Values estimated by a neural network for possibly hypothetical materials

[ML-r²SCAN] intermetallic Zr2Cr3Co in P63/mmc: Drude plasma frequency = 2.25 eV